formula  method  interface dipole [eV]
Fm-3m ScSe(100) on F-43m GaP(100)  ML-r2SCAN+rVV10  -1.35
I-42d MgGeAs2(100) on Pnma SrSnO3(010)  ML-r2SCAN+rVV10  0.76
I-42d CuAlS2(101) on P4/mmm K2PtCl4(001), fit 2  ML-r2SCAN+rVV10  1.09
rock-salt magnesium oxide (100)/tetragonal La₂Pd₂O₅(100) interface  ML-r2SCAN+rVV10  0.30
α-Nd₂S₃(100)/hexagonal gallium nitride (11-20) interface  ML-r2SCAN+rVV10  -0.07
P63/mmc WS2(0001) on P42/mnm SnO2(110)  ML-r2SCAN+rVV10  -0.70
cubic sodium bromide (100)/scheelite-type zirconium germanate (001) interface, fit 3  ML-r2SCAN+rVV10  -0.58
Cmcm Ta3N5(001) on I4/mmm Ba2PbO4(001)  ML-r2SCAN+rVV10  2.26
hexagonal sodium peroxide (0001)/orthorhombic antiperovskite Sr₃SiO(010) interface  ML-r2SCAN+rVV10  -0.56
rock-salt lanthanum bismuthide (100)/rhombohedral Ba₂PCl(0001) interface  ML-r2SCAN+rVV10  0.20
hexagonal LaZn₅(11-21)/zircon-type zirconium silicate (110) interface  ML-r2SCAN+rVV10  -0.51
P63mc PbI2(0001) [4H polytype] on F-43m GaAs(110)  ML-r2SCAN+rVV10  -0.12
cubic FeCo(110)/tetragonal Cu₂CdSiTe₄(001) interface  ML-r2SCAN+rVV10  0.59
C49 zirconium disilicide (010)/sillenite Bi₁₂GeO₂₀(100) interface  ML-r2SCAN+rVV10  -0.07
Fm-3m NaI(110) on P212121 Rb2S5(001)  ML-r2SCAN+rVV10  0.68
cubic germanium telluride (110)/cubic potassium zinc fluoride (100) interface  ML-r2SCAN+rVV10  -0.54
orthorhombic germanium difluoride (011)/silica(100) [P4₁2₁2] interface  ML-r2SCAN+rVV10  -1.32
tetragonal cadmium tin phosphide (110)/cubic strontium fluoride (111) interface  ML-r2SCAN+rVV10  1.15
rhombohedral Ba₃Nb₂O₈(0001)/tetragonal tin monoxide (001) interface  ML-r2SCAN+rVV10  -0.49
bcc molybdenum(110)/trigonal lanthanum oxysulfide (0001) interface  ML-r2SCAN+rVV10  2.26
I4/mmm NbPd3(101) on I-42d CuBS2(101)  ML-r2SCAN+rVV10  -0.09
P63/mmc Zr(10-10) on Ibam SiSe2(010)  ML-r2SCAN+rVV10  -0.95
Pmmn Ag3Sn(001) on P63mc GaN(11-20)  ML-r2SCAN+rVV10  -0.29
F-43m ZnSe(110) on P63/mmc LiNbO2(0001)  ML-r2SCAN+rVV10  1.94